Surrogate-model predictions

Task: estimate the surrogate r2SCAN+rVV10 result for a film of hexagonal Lu(0001) on hexagonal Zn(0001).
Answer: work of separation 2.63 J/m²

Task: estimate the surrogate r2SCAN+rVV10 result for a film of cubic Cr(110) on orthorhombic ScAlO₃(110) (remark: this method failed a lab check: work of separation).
Answer: work of separation 2 J/m²

Task: estimate the surrogate r2SCAN+rVV10 result for a film of cubic Th(100) on orthorhombic BiVO₄(010) (remark: this method failed a lab check: work of separation).
Answer: work of separation 2.93 J/m²

Q: What does surrogate r2SCAN+rVV10 give for a film of orthorhombic W₂C(101) on cubic ThO₂(111) (remark: this method failed a lab check: work of separation)?
A: The work of separation is 1.98 J/m².

Task: estimate the surrogate r2SCAN+rVV10 result for a film of W(100) (Pm3̄n) on tetragonal CaMoO₄(001) (remark: this method failed a lab check: work of separation).
Answer: work of separation 2.26 J/m²

Q: What does surrogate r2SCAN+rVV10 give for P63/mmc Pm(0001) on Fm-3m CoSi2(111)?
A: The work of separation is 4.05 J/m².

Task: estimate the surrogate r2SCAN+rVV10 result for a film of cubic NdZn(100) on cubic SrO(100) (remark: this method failed a lab check: work of separation).
Answer: work of separation 1.61 J/m²

Task: estimate the surrogate r2SCAN+rVV10 result for a film of cubic Ta(110) on rhombohedral CsICl₂(011̄2) (remark: this method failed a lab check: work of separation).
Answer: work of separation 2.56 J/m²

Q: What does surrogate r2SCAN+rVV10 give for a film of tetragonal Cs₂HgO₂(001) on tetragonal Ba₂SnO₄(001)?
A: The work of separation is 0.53 J/m².

Task: estimate the surrogate r2SCAN+rVV10 result for a film of orthorhombic Nb₂C(100) on tetragonal AgGaTe₂(101) (remark: this method failed a lab check: work of separation).
Answer: work of separation 2.28 J/m²

Task: estimate the surrogate r2SCAN+rVV10 result for a film of cubic YbHg(111) on cubic Ir₃Ge₇(110).
Answer: work of separation 2.2 J/m²

Task: estimate the surrogate r2SCAN+rVV10 result for P-31m PbSb2O6(10-12) on Cmc21 Ca3Ti2O7(100).
Answer: work of separation 1.31 J/m²

Q: What does surrogate r2SCAN+rVV10 give for a film of tetragonal Co₂B(101) on cubic Ge(111) (remark: this method failed a lab check: work of separation)?
A: The work of separation is 2.68 J/m².

Task: estimate the surrogate r2SCAN+rVV10 result for a film of cubic LaSn₃(110) on orthorhombic Ca₂SnO₄(101) (remark: this method failed a lab check: work of separation).
Answer: work of separation 1.31 J/m²

Q: What does surrogate r2SCAN+rVV10 give for Fd-3m MgRh2O4(111) on P63mc AlN(10-10)?
A: The work of separation is 2.55 J/m².

Task: estimate the surrogate r2SCAN+rVV10 result for R-3m SrSn2As2(0001) on P-3m1 Hf2N2S(0001) (remark: this method failed a lab check: work of separation).
Answer: work of separation 0.45 J/m²

Q: What does surrogate r2SCAN+rVV10 give for Pnma Co2Si(101) on P63/mmc PdTe(0001)?
A: The work of separation is 3.27 J/m².

Task: estimate the surrogate r2SCAN+rVV10 result for a film of orthorhombic KCuO₂(010) on cubic LiF(100).
Answer: work of separation 0.2 J/m²

Task: estimate the surrogate r2SCAN+rVV10 result for Cmcm ZrTe5(010) on R-3m Bi(0001).
Answer: work of separation 0.31 J/m²

Task: estimate the surrogate r2SCAN+rVV10 result for a film of rhombohedral SrZrN₂(101̄4) on orthorhombic Li₂PdO₂(011).
Answer: work of separation 0.77 J/m²

Q: What does surrogate r2SCAN+rVV10 give for a film of cubic MgS(100) on cubic BeTe(110)?
A: The work of separation is 0.22 J/m².

Task: estimate the surrogate r2SCAN+rVV10 result for a film of tetragonal Ta₃B₂(100) on tetragonal AgLaOS(001) (remark: this method failed a lab check: work of separation).
Answer: work of separation 3.21 J/m²

Q: What does surrogate r2SCAN+rVV10 give for a film of cubic LiTl(110) on cubic Lu₂Ti₂O₇(110) (remark: this method failed a lab check: work of separation)?
A: The work of separation is 1.06 J/m².

Task: estimate the surrogate r2SCAN+rVV10 result for a film of cubic HfRu(110) on cubic ErMg(100).
Answer: work of separation 2.99 J/m²